Crystal & Symmetry & Functional & Result \\
\hline
RbTaTeO6 & Imma & ML-r2SCAN & electronic contribution to the dielectric constant from r2SCAN 3.85 \\
Na2HfS3 & C2/m & ML-HSE06, on the structure from r2SCAN & ion-clamped dielectric constant from the HSE06 hybrid functional 4.99 \\
AlNaTe₂ & Fd3̄m & ML-r2SCAN & clamped-ion dielectric permittivity ε(∞) 7.22 \\
NaLi3V4Si4O16 & R3m & ML-HSE06 & clamped-ion dielectric permittivity ε(∞) 3.29 \\
BiNaSiS₄ & P4/nnc & ML-r2SCAN & clamped-ion dielectric permittivity ε(∞) 6.22 \\
NbYSr₂N₄ & Pmn2₁ & ML-HSE06 & clamped-ion dielectric permittivity ε(∞) 5.00 \\
Th₃Ra₂O₈ & P2₁/c & ML-r2SCAN0 & clamped-ion dielectric permittivity ε(∞) 3.52 \\
CrGaO₃ & C2/c & ML-r2SCAN+U and HSE06 & clamped-ion dielectric permittivity ε(∞) 4.04 \\
Ga₃InTe₄ & R3 & ML-HSE06 & clamped-ion dielectric permittivity ε(∞) 8.4 \\
TaNa₅O₆ & C2/m & ML-r2SCAN & clamped-ion dielectric permittivity ε(∞) 2.99 \\
ScNO₄ & P2/c & ML-r2SCAN & clamped-ion dielectric permittivity ε(∞) 3.75 \\
TaLaO₄ & P3₁12 & ML-HSE06 & clamped-ion dielectric permittivity ε(∞) 4.16 \\